* K2In2Se3 in C2/m, (100) surface, from the bulk band edges: ML-r²SCAN+rVV10 ionization energy 3.67 eV
* hexagonal NaHf4 in P-6m2: ML-r²SCAN+rVV10 estimated band gap 0.00 eV
* amorphous As14Sb5Se81: an ML model of a learned potential density 4.31 g/cm³
* amorphous SiO2/HfO2 gate stack with 75% C–25% Mg oxide dipole layer: ML-DFT (r2SCAN) (remark: a learned potential made the glass; this method failed a lab check; the HfO2 is largely crystalline) threshold shift -0.544 V
* Ga2O3 in Ia-3, F on O's site: ML-DD-RSH-CAM (remark: further charges may be stable) transition level above valence band (0/-1) 6.07 eV
* monoclinic Sc15Al14Cu2Ni3 in C2/m: ML-DFT (r2SCAN) energy of formation -0.49 eV/atom
* orthorhombic pentasodium aluminate in Pbca: ML-DFT (r2SCAN) mean linear thermal expansion at 300 K 18.9 ppm/K
* Mg(0001) on top of VN(001): ML-r²SCAN+rVV10 (remark: this method failed a lab check) work of separation 1.27 J/m²
* amorphous S78Mg22 oxide: ML-DFT (r2SCAN) (remark: a learned potential made the glass) estimated gap with tail states 4.25 eV
* GaP/AlP1−xSbx (x = 0.0625) interface on a (001) Al0.125Ga0.875P substrate: ML-HSE06 with spin–orbit coupling (remark: this method failed a lab check) hole barrier from the first layer into the second 0.17 eV
* SrTaF6 in R-3m: ML-DFT (r2SCAN) mean electron mass 9.4 m_e
* non-crystalline (SiO2)0.658(La2O3)0.208(Al2O3)0.134: ML-r²SCAN+rVV10 (remark: a learned potential made the glass) density 3.92 g/cm³
* InxGa1−xAs (x = 0.375)/AlAs interface on a (001) GaAs substrate: ML-HSE06 with spin–orbit coupling (remark: this method failed a lab check) hole barrier from the first layer into the second 0.72 eV
* tetragonal TiNb2Ge in P-4: ML-DFT (r2SCAN) energy of formation -0.38 eV/atom
* amorphous Ta42Si39Sn19 oxide: ML-r²SCAN+rVV10 (remark: a learned potential made the glass) formation energy -2.74 eV/atom
* ZrSiSe/single-layer MoSSe (S side down) contact: ML-r²SCAN+rVV10 unrelaxed work of separation 0.30 J/m²